Ni13Pd2 (No. 2) was studied in ML-r²SCAN, where its predicted band gap equals 0.00 eV.
Within ML-r2SCAN with hybrid band edges, a-Tm0.6Ti0.4O1.7 deposited on monolayer MoS2 (remark: a learned potential made the glass; this method failed a lab check; 4f levels left out) is found to have an E_c(Tm0.6Ti0.4O1.7) - E_c(MoS2) of 2.24 eV.
Within ML-r2SCAN+rVV10, Al6ON5Cl (No. 14) is found to have a shear modulus of 53 GPa.
Within ML-r²SCAN, MnCN2 (I-42d) is found to have a formation enthalpy of -0.17 eV atom⁻¹.
Within ML-r²SCAN, nickel dissolved at low concentration in W (tungsten) is found to have a solution energy E_sol (elemental solute reference) of 1.28 eV.
a CaMg2Sb2 (0001) [P-3m1]/BaTiO3 (100) [P4mm] stack was studied in ML-r2SCAN+rVV10 (remark: this method failed a lab check), where its work of separation equals 1.34 J/m^2.
crystalline Mo3ZrN4 in contact with a-HfSiO4, with 4.5 O/nm² at the interface was studied in ML-r²SCAN (remark: a learned potential made the glass; this method failed a lab check), where its effective work function equals 5.19 eV.
Te2CuZrS5 (No. 36) was studied in ML-r2SCAN+rVV10, where its intraband plasma frequency equals 1.93 eV.
Within an ML model of a learned potential, amorphous Sb15Si9As12S58Se6 is found to have a ρ_mass of 3.10 g/cc.
LaMnN2 (No. 122) was studied in ML-r²SCAN, where its bulk modulus equals 134 GPa.
Within ML-r²SCAN, interstitial H in AlN (Pmn21) (remark: further charges may be stable) is found to have a (0/−) defect level above the top of the valence band of 3.42 eV.
Within ML-r2SCAN+rVV10, the (01-12) surface of Rh2Ge3S3 (No. 148) is found to have an ionization potential of 5.07 eV.
Within ML-r2SCAN+rVV10, the (100) surface of Li3Ge2Si3Sb6 (No. 217) is found to have an ionization potential of 4.39 eV.
Within ML-r²SCAN, amorphous Fe0.7Hf0.18Co0.12 (remark: a learned potential made the glass) is found to have an energy of formation from the elements of 0.02 eV atom⁻¹.
The (001) surface of CuVGe2 (No. 11) was studied in an ML model of the study of adsorption in HSE06 (starting from r2SCAN's structures), where its ΔE_O* (HSE06) equals 0.71 eV.
amorphous Ti0.81Si0.11Pb0.08O1.92 was studied in ML-r²SCAN (remark: a learned potential made the glass), where its static k value equals 25.8.
Within ML-GGA-PBEsol, Te3Mo4O13 (No. 164) is found to have a bulk modulus of 57 GPa.
Within ML-r2SCAN+rVV10 with HSE06 band edges, the SrHCl (001) [P4/nmm]/BeSe (110) [F-43m] heterojunction is found to have an E_v(SrHCl) - E_v(BeSe) of -0.66 eV.
Fe(110) on MgO(110) (rock salt structure) was studied in ML-r2SCAN+rVV10 (remark: this method failed a lab check), where its work of separation equals 2.28 J/m^2.
Within ML-r2SCAN with HSE06 band edges, the IrGa/6H-SiC (000-1) interface (remark: this method failed a lab check) is found to have an E_c − E_F at the interface of 1.11 eV.
a C (0001) [P6_3/mmc]/SrNiF6 (11-20) [R-3m] stack was studied in ML-r2SCAN+rVV10 with HSE06 band edges (remark: this method failed a lab check), where its E_c − E_F at the interface equals 0.53 eV.
The (112) surface of Hf4GeAs (No. 124) was studied in an ML model of the study of adsorption in HSE06+D4 (starting from r2SCAN's structures), where its O adsorption energy (HSE06+D4) equals -3.38 eV.
The (100) surface of RbNaAg10Se6 (No. 1) (from the bulk band edges) was studied in ML-r2SCAN+rVV10, where its ionization potential equals 4.84 eV.
Within ML-r²SCAN, amorphous SiO2/HfO2 with a mixed-oxide dipole layer (50% Ta, 50% Ho) (remark: a learned potential made the glass; this method failed a lab check; the HfO2 is largely crystalline) is found to have a gate threshold voltage shift of -0.149 V.
CaBaAl4O8 (No. 11) was studied in ML-HSE (remark: without LO-TO splitting), where its highest Γ-point phonon frequency equals 950 1/cm.
MgTiGaB3 (No. 187) was studied in ML-GGA-PBEsol, where its formation enthalpy equals -0.53 eV atom⁻¹.
Within ML-HSE, Ba3O2Te (No. 139) is found to have an electronic dielectric constant of 4.51.
Within ML-r2SCAN+rVV10, the (112) surface of GeSi2S6 (No. 122) is found to have an E_surf of 0.63 J/m^2.
Within ML-r²SCAN, Hf3ZrCo4 (No. 166) is found to have a formation enthalpy of -0.39 eV atom⁻¹.
Within ML-r²SCAN, Y2HfP3 (No. 139) is found to have an electron-phonon resistivity at 300 K of 19.0 μΩ·cm.
the Mo (110)/α-silicon nitride-structured Si3N4 (10−10) interface was studied in ML-r2SCAN+rVV10 (remark: this method failed a lab check), where its work of separation equals 3.30 J/m^2.
a stack with a mixed oxide of strontium (50%) and zirconium (50%) between amorphous SiO2 and amorphous HfO2 at a coverage of 10.9×10¹⁴ cations/cm² was studied in ML-r²SCAN (remark: a learned potential made the glass; this method failed a lab check; the HfO2 is largely crystalline), where its gate threshold voltage shift equals -0.695 V.